Estimated by a model fitted to DFT

According to ML-r2SCAN+rVV10, VIr3(110) grown on TiRe(111) has a work of separation of 6.5 J/m².
At the ML-r2SCAN+rVV10 level, RuAl(110) on LaGaO3(100) (orthorhombic perovskite structure) (remark: this method failed a lab check: a work of adhesion's change between two substrates) shows a work of separation of 2.3 J/m².
According to ML-r2SCAN+rVV10, AlNbO4(110) grown on Cu2O(110) has a work of separation of 1.1 J/m².
According to ML-r2SCAN+rVV10, C2/c ZrMo2O8(20-1) on P-6m2 GaSe(0001) has a work of separation of 0.3 J/m².
At the ML-r2SCAN+rVV10 level, Pnma NdScO3(100) on F-43m SiGe(110) shows a work of separation of 1.9 J/m².
At the ML-r2SCAN+rVV10 level, Ga(001) grown on Te(10-10) (remark: this method failed a lab check: work of separation) shows a work of separation of 0.5 J/m².
At the ML-r2SCAN+rVV10 level, SrHg(111) grown on MgTi2O5(001) (remark: this method failed a lab check: work of separation) shows a work of separation of 1.3 J/m².
At the ML-r2SCAN+rVV10 level, NiAl(111) grown on Nd(0001) shows a work of separation of 3.2 J/m².
According to ML-r2SCAN+rVV10, Pt(100) grown on Ta2B(101) has a work of separation of 6.2 J/m².
According to ML-r2SCAN+rVV10, the Rh(001)/LiF(001) interface (remark: this method failed a lab check: a work of adhesion's change between two substrates) has a work of separation of 0.5 J/m².
At the ML-r2SCAN+rVV10 level, YGa2(11-20) grown on Cr(110) shows a work of separation of 3 J/m².
According to ML-r2SCAN+rVV10, MgRh2O4(100) grown on PrOBr(001) has a work of separation of 1.4 J/m².
According to ML-r2SCAN+rVV10, Ag2MoO4(111) grown on SrIn2O4(100) has a work of separation of 1.2 J/m².
At the ML-r2SCAN+rVV10 level, the Al3Sc(111)/LiF(001) interface (remark: this method failed a lab check: a work of adhesion's change between two substrates) shows a work of separation of 0.4 J/m².
At the ML-r2SCAN+rVV10 level, TmMg(110) grown on Sr3P2O8(01-12) (remark: this method failed a lab check: work of separation) shows a work of separation of 1.3 J/m².
At the ML-r2SCAN+rVV10 level, the Sb(0001)/Ta2O5(111) interface (remark: this method failed a lab check: a work of adhesion's change between two substrates) shows a work of separation of 0.3 J/m².